These notes report only estimates from a machine-learned model of what the named methods would give, not calculations or measurements. Some random noise has been added.

Property: binding energy (positive if they attract) (between neutral defects); system: an interstitial boron atom paired with tungsten replacing zinc in cubic zinc telluride; ML-HSE06 hybrid DFT value: 2.7 eV.
Note on MoB2(10-14) covered first with 2.9 atoms of F per square nanometre and then with Ir(111) (remark: not checked against measurements): relaxed separation work (lower of the values for leaving the impurity on the film or on the substrate) with ML-r2SCAN meta-GGA is 2.0 J/m^2.
For a complex of Mn in an interstitial position and Ni in an interstitial position in 2H-tungsten disulfide, we find the ML-HSE06 hybrid DFT E_bind (neutral defects, energy cost of separating the pair) to be 1.3 eV.
The short answer is that the ML-HSE06 hybrid DFT complex binding energy for neutral pair from neutral constituents (isolated defects minus complex) for a pair made of bromine substituting for arsenic and carbon substituting for boron in zinc-blende BAs is 0.9 eV.
Method: ML-r2SCAN meta-GGA; property: dopant segregation energy; structure: a substitutional Ga atom at the a-CaO/Si(001) interface (remark: an idealized interface; a learned potential made the glass); value: 0.1 eV.
The ML-r2SCAN meta-GGA prediction for the work of separation (relaxed, with the impurity staying on whichever surface gives the lower energy) of a film of W(110) on Mo-terminated Mo2B(001) with 9.8 atoms/nm² of C at the interface (remark: not checked against measurements) is 5.38 J/m^2.
Estimated interfacial work of separation for LaPO4(010) coated with TiN(001), with S impurities at 5.8e14 cm⁻² at the boundary (remark: this method failed a lab check: a work of adhesion's change between two substrates) (ML-r2SCAN+rVV10): 0.3 J/m^2.
We report the ML-HSE06 hybrid DFT binding energy for neutral pair from neutral constituents (positive means attraction) for the complex formed by gold on the gallium site and nitrogen on the oxygen site in monoclinic gallia as 1.3 eV.
